Surrogate-model predictions

TiSi2 (space group Fddd), Nb_Si bound to a nearest-neighbour Si vacancy, C54; ML-predicted r2SCAN; migration barrier: 1.54 eV
hexagonal La2O3, single Fe atom replacing La directly beside Hf occupying one La site; ML-predicted HSE06; energy released by the reaction Fe_La(+1) + Hf_La(+1) → Fe_La–Hf_La(+2): 0.25 eV
GeO2 (space group P42/mnm), iron migration by the interstitial mechanism, rutile, charge +3; ML-HSE06; migration barrier: 0.72 eV
ZrO2 (space group P21/c), Zr-site Be with an adjacent Zr vacancy [-6], monoclinic; ML-predicted r2SCAN; migration energy: 1.85 eV
rutile TiO2, Al replacing a Ti atom next to substitutional Be on the Ti sublattice; estimated HSE06; binding energy (positive if they attract) (Al_Ti(-1) + Be_Ti(0) → Al_Ti–Be_Ti(-1)): 0.43 eV
hafnon, HfSiO4, first-neighbour pair formed by the P_O substitutional defect and substitutional Sr on the Hf site; ML-estimated HSE06; binding energy (positive if they attract) (Fermi level at mid-gap): -0.31 eV
BN (space group F-43m), Cl_N substitution next to Lu in place of one B atom; surrogate HSE06 (remark: shallow levels aren't counted); energy of the +1/0 transition below the conduction band bottom: 1.01 eV
quartz (SiO2) (space group P3221), Te_O-Zr_Si pair; ML-HSE06 (remark: shallow levels aren't counted); transition level below conduction band (0/-1): 0.81 eV
cubic BAs, Cr_i-Cu_i complex; ML-estimated HSE06; stabilization energy of the pair in Cr_i(0) + Cu_i(+1) → Cr_i–Cu_i(+1): 0.61 eV
wurtzite GaN, complex of the Te_N substitutional defect and Ca occupying one Ga site at nearest-neighbour separation; estimated HSE06 (remark: shallow levels aren't counted); transition level above valence band (+3/+2): 0.35 eV
ZnTe, interstitial P atoms carrying total charge +1, zinc-blende; ML-estimated r2SCAN; migration barrier: 0.49 eV
wurtzite AlN, Cl_N-Ge_Al complex; ML-estimated HSE06 (remark: shallow levels aren't counted); position of the +3/+1 level above the VBM: 2.91 eV